This document contains no calculations or measurements, only machine-learned estimates of what each named method would give. Some random noise has been added.

We report the ML-r2SCAN+rVV10 relaxed work of separation (cost per unit area of detaching the film, with the impurity on the more favourable face) for the Pt(001)-on-X1 oxyorthosilicate-structured La₂SiO₅(100) interface carrying a sheet density of 7.6e14 magnesium atoms per cm² (remark: this method failed a lab check: a work of adhesion's change between two substrates) as about 1.9 J/m².
In this work, the binding energy of the complex for neutral defects (isolated defects minus complex) for the Ru-Ru pair (Ru_Hf–Ru_i) in monoclinic hafnium dioxide at the ML-HSE level is 5.13 eV.
The ML-HSE data give the total binding energy for a complex of one vacancy and three Mg and one P on adjoining lattice sites in diamond-cubic germanium (Fd-3m) (remark: all defects neutral) as about 4.41 eV.
For the Zr_Ge–Ag_Ge complex in zinc blende Si₀.₅Ge₀.₅ (ordered arrangement of the alloy atoms), the binding energy (positive if they attract) (between neutral defects) at the ML-HSE level of theory is 0.8 eV.
In the case of a pair made of lithium at an interstitial site and vanadium at an interstitial site in rutile GeO2 (P42/mnm), the pairing energy for neutral pair from neutral constituents (positive if bound) from ML-HSE is about 0.4 eV.
ML-HSE | N on O's site next to P on Hf's site in monoclinic HfO2 (P21/c) | pairing energy (neutral pair from neutral constituents, > 0 is attractive) | 4.48 eV
Going by ML-r²SCAN, the interfacial dopant segregation energy for an interstitial scandium atom at an interface site in the Hf₅Ge₃/Si(111) stack (remark: an idealized interface) should be -2.9 eV.
For a substitutional bismuth atom at the interface between Pd (fcc) and SiGe(100) (remark: an idealized interface), the segregation energy per atom (most stable interface position minus a position inside the semiconductor) expected from ML-r²SCAN is -1.4 eV.
Our ML-r²SCAN estimate of the work of adhesion (energy per area to part the interface into relaxed surfaces, leaving the impurity where the energy is lower) for the Ta(110)/bixbyite-structured Sc₂O₃(110) interface with boron at a coverage of 0.89 ML (remark: not checked against measurements) is about 1.6 J/m².
